{"formula": "O6SrTi2", "sg": "Immm, no. 71", "xc": "ML-r²SCAN", "ΔH_f [eV per atom]": -2.9}
{"formula": "Y2Si6IrRu", "sg": "Pnnm", "xc": "ML-r²SCAN", "ΔH_f [eV per atom]": -0.7}
{"formula": "AlCe2La2O11Ta", "sg": "P-1, no. 2", "xc": "ML-r²SCAN", "ΔH_f [eV per atom]": -3.6}
{"formula": "tristrontium phosphate (Sr3(PO4)2)", "sg": "P21/c, no. 14", "xc": "ML-r2SCAN+rVV10", "ΔH_f [eV per atom]": -3.2}
{"formula": "BrLi8Na7O31Te7", "sg": "Cc, no. 9", "xc": "ML-r2SCAN+rVV10", "ΔH_f [eV per atom]": -1.6}
{"formula": "YZnTa2N5", "sg": "Cmcm", "xc": "ML-HSE", "ΔH_f [eV per atom]": -1.1}
{"formula": "F8HgPd2", "sg": "C2/m, no. 12", "xc": "ML-r²SCAN", "ΔH_f [eV per atom]": -1.4}
{"formula": "LuTcN2", "sg": "I-42d", "xc": "ML-r²SCAN", "ΔH_f [eV per atom]": -0.9}
{"formula": "AgAs2Ge2Pd16Zn", "sg": "R3, no. 146", "xc": "ML-r²SCAN", "ΔH_f [eV per atom]": -0.3}
{"formula": "dilithium peroxide (Li2O2)", "sg": "P-62m, no. 189", "xc": "ML-GGA-PBEsol", "ΔH_f [eV per atom]": -1.4}
{"formula": "Li3Pd4Sc3Te14", "sg": "C2221, no. 20", "xc": "ML-r2SCAN+rVV10", "ΔH_f [eV per atom]": -0.8}
{"formula": "CrO6Sc2", "sg": "C2/c, no. 15", "xc": "ML-HSE", "ΔH_f [eV per atom]": -2.7}